Estimated by a model fitted to DFT

At the ML-estimated HSE06 level, K on Sn's site next to Si on O's site in α-SnO shows a binding energy (Fermi level at mid-gap) of 1.63 eV. According to ML-predicted HSE06, W at a site normally held by Zr next to the C interstitial in monoclinic ZrO2 in P21/c has a binding energy (positive if they attract) (W_Zr(+1) + C_i(+4) → W_Zr–C_i(+5)) of -0.38 eV. According to ML-HSE06, C on Sr's site next to interstitial Cl in antiferrodistortive SrTiO3 (remark: shallow levels aren't counted) has a position of the 0/-1 level above the VBM of 2.58 eV. According to ML-predicted r2SCAN, interstitial Ti atoms with charge +3 in BeO in P63mc (wurtzite) has an activation energy for migration of 1.8 eV. According to surrogate HSE06, a complex of the Mg_Ge substitutional defect and Ga substituting for O at nearest-neighbour separation in alpha-quartz GeO2 in P3121 has a binding energy (positive if they attract) (between neutral defects) of 4.92 eV. At the ML-predicted HSE06 level, Zr in place of one Al atom next to a Fe atom at an interstitial site in α-Al2O3 shows an equilibrium binding energy at mid-gap of -0.16 eV. According to surrogate HSE06, F on Se's site next to F on Se's site in 2H-WSe2 in P63/mmc has a fixed-charge binding energy for F_Se(0) + F_Se(+1) → F_Se–F_Se(+1) of 0.69 eV. According to ML-HSE06, the Cd_Si-Be_i complex in quartz (SiO2) in P3221 (remark: shallow levels aren't counted) has a CBM-referenced depth of ε(0/-1) of 1.59 eV. According to estimated r2SCAN, migration of interstitial B in HfSiO4 in I41/amd (zircon-type, charge +1) has a migration barrier of 1.1 eV. According to surrogate HSE06, the N_C-F_i pair in diamond (C) (remark: shallow levels aren't counted) has a -1/-2 thermodynamic level (from VBM) of 5.21 eV. At the surrogate HSE06 level, Sb on Zn's site next to Ti on Ga's site in crystalline InGaZnO4, with Ga and Zn ordered in rows (remark: shallow levels aren't counted) shows a +4/+2 level below the conduction band minimum of 1.19 eV. According to estimated HSE06, Si on the Zn sublattice paired with the Sn-on-Zn substitution at nearest-neighbour distance in zinc-blende ZnTe has a binding energy (positive if they attract) (Si_Zn(0) + Sn_Zn(0) → Si_Zn–Sn_Zn(0)) of 0.35 eV. At the ML-predicted r2SCAN level, Cu(Hf) diffusing via V(Hf) in charge state -6 in HfO2 (polar orthorhombic) shows a migration barrier of 2.26 eV. According to ML-predicted HSE06, the Cl_i-Ni_i complex in silicon has a binding energy (positive if they attract) (between neutral defects) of 0.32 eV. According to estimated HSE06, Ge substituting for Si and the Zr_Si substitutional defect on neighbouring sites in beta-Si3N4 in P63/m has an equilibrium binding energy at the conduction band's bottom of -1.28 eV. At the ML-r2SCAN level, Ge_Zn with a neighbouring V_Zn [-2] in zinc-blende ZnS shows a kinetic barrier to long-range diffusion of 1.62 eV. According to ML-estimated HSE06, C in place of one As atom next to substitutional Sr on the B sublattice in zinc-blende BAs has a binding energy, neutral complex from neutral partners of 2.14 eV. At the ML-predicted HSE06 level, a nearest-neighbor pair of interstitial Cl and P in place of one As atom in zinc-blende GaAs (remark: shallow levels aren't counted) shows a +1/-1 ionization level above the VBM of 0.8 eV. According to ML-predicted HSE06, gallium at an oxygen site paired with an extra, interstitial manganese atom in cubic In2O3 has a binding energy (Fermi level at mid-gap) of -0.66 eV. According to estimated HSE06, zinc on the aluminum site next to a zinc atom occupying an aluminum site in 2H-AlN (remark: shallow levels aren't counted) has an energy of the 0/-1 transition above the valence band top of 0.81 eV. According to ML-estimated HSE06, a Be interstitial beside Ca in place of one Si atom in Si2N2O in Cmc21 (remark: shallow levels aren't counted) has an energy of the 0/-2 transition below the conduction band bottom of 1.24 eV. At the ML-HSE06 level, one Mn atom in an interstitial position with substitutional C on the B site as its nearest neighbour in bulk hexagonal BN shows a reaction energy gain for C_B(+1) + Mn_i(+1) → C_B–Mn_i(+2) of -0.58 eV. At the estimated HSE06 level, the Al_Zn-V_Zn complex in zinc-blende ZnSe (remark: shallow levels aren't counted) shows a ε(+1/0) − E_V of 0.33 eV. According to ML-predicted r2SCAN, Pt_N–V_N pair in TiN in Fm-3m (rock-salt) has a hopping barrier for long-range diffusion of 3.62 eV. According to surrogate HSE06, a nearest-neighbor pair of Sn substituting for C and a Mn_Si substitution in 3C-SiC has a binding energy (positive if they attract) (Fermi level at mid-gap) of 0.96 eV. According to ML-estimated HSE06, the Cu_i defect directly beside a single Nb atom replacing Ti in anatase (TiO2) has an equilibrium binding energy at the conduction band's bottom of -0.06 eV. At the ML-predicted HSE06 level, the nearest-neighbour pair of Ta substituting for Hf and Si on the Zr sublattice in Hf0.5Zr0.5O2 in hafnia's polar orthorhombic form, with Hf and Zr in alternate (001) planes (remark: shallow levels aren't counted) shows a +1/-1 thermodynamic level (from VBM) of 4.82 eV. At the estimated hybrid DFT (HSE06) level, interstitial Co next to interstitial vanadium (V, which isn't a vacancy) in zinc-blende SiGe in F-43m (an ordered alloy) (remark: shallow levels aren't counted) shows a transition level above valence band (+1/0) of 0.76 eV. According to ML-estimated HSE06, the 1NN complex of Ta occupying one Mo site with the Sr_Mo substitutional defect in bulk 2H-MoS2 (remark: shallow levels aren't counted) has a thermodynamic charge transition level (-2/-3) from the valence band of 1.24 eV. According to surrogate HSE06, Ga on Zr's site next to Li on Si's site in zircon, ZrSiO4 (remark: shallow levels aren't counted) has a location of ε(-1/-2) above the valence band edge of 2.01 eV. According to ML-HSE06, a single Nb atom replacing Ga next to a single In atom replacing Ga in wurtzite GaN (remark: shallow levels aren't counted) has a ε(+1/0) referenced to the valence band edge of 2.72 eV. According to surrogate HSE06, interstitial beryllium paired with an extra, interstitial copper atom in beta-Ga2O3 has a binding energy of the +1 complex of 1.26 eV.